compound, space group, theory, electron effective mass [m₀]
LaInWO6, P312, ML-r2SCAN meta-GGA, 1.0
Mn4Pb2Br3Cl9, C2/m, ML-r²SCAN+rVV10, 1.3
In3AsP2, Pna21, ML-r²SCAN+rVV10, 0.07
Bi2MgTe4, I-42m, ML-r²SCAN+rVV10, 0.24
Co3O2F2, Pmma, ML-r²SCAN+U, 0.9
sodium metaantimonate, Fd-3m, ML-r2SCAN meta-GGA, 0.3
CaYCsF6, P21/m, ML-r2SCAN meta-GGA, 0.6
C16H13Se3S2, P21, ML-r²SCAN+rVV10, 5
Hf7CdO6N6, Pa-3, "ML-r²SCAN, without spin-orbit coupling, over all directions", 0.7
U2Cs5S4AtCl8, Immm, ML-r²SCAN+rVV10, 18
olivine-type MgCaGeO4, -, "ML-HSE06 with spin-orbit coupling where it matters, over all directions", 0.4
BiTlBr4, P1, ML-r²SCAN+rVV10, 0.9
Hg2Pb2SeF6, Fd-3m, ML-r2SCAN meta-GGA, 0.5
Fr7Rb14Ag9GeF34, Cmcm, ML-r2SCAN meta-GGA, 0.6
Zr6H27C3NO3F2, P-1, ML-r²SCAN+rVV10, 7
LiCa4TlTcHg2Br18, P21/c, ML-r²SCAN+rVV10, 7
Ge15H16Cl4S2Bi, C2/c, ML-r²SCAN+rVV10, 1.2
SnGa4As2Se, I-42m, ML-r²SCAN+rVV10, 0.06
CaPbTlCl5, C2/c, ML-r²SCAN+U+rVV10, 1.2
C17H19ClN2O, P-1, ML-r²SCAN+rVV10, 7
PbCO3F, P-62m, ML-r2SCAN meta-GGA, 1.3
Cs3AsF6, R3, ML-r2SCAN meta-GGA, 2.4
C28H24W2O4S2, P-1, ML-r²SCAN+rVV10, 7
Y2LaTl3S6, C2/m, ML-r²SCAN+rVV10, 1.1
VGa3CaO8, Cmcm, ML-r2SCAN meta-GGA, 6
LiNaCsSb, P21/m, ML-r²SCAN+rVV10, 0.21
C34H35N3O2, P1, ML-r²SCAN+rVV10, 9
GeTiSi2O8, I-4m2, ML-r2SCAN meta-GGA, 7
Sn3TeO6, P63, "ML-r²SCAN+rVV10, without spin-orbit coupling, over all directions", 0.9
InI2·2H2O, C2/m, ML-r²SCAN+U+rVV10, 0.5
BaSc2Ga2N6, C2, ML-r2SCAN meta-GGA, 1.6
KAgTeBr6, P312, ML-r²SCAN+rVV10, 1.4